Machine-learning estimates:

C14H8Li2N8 (P-1) / ML-DFT-HSE06 / estimated energy band gap: 4.20 eV
In0.5Al0.5As0.5625Sb0.4375/Ge on GaSb(110) / ML-HSE06 with spin–orbit coupling (remark: this method failed a lab check) / conduction band offset ΔE_c (positive if lower in the first layer): -0.91 eV
Mg4ScZn3Co4 (P42/mcm) / ML-DFT-r2SCAN / unscreened plasma frequency: 3.25 eV
F4 Li1 Mo1 O1 (P4/n) / ML-DFT-HSE06 / estimated energy band gap: 3.04 eV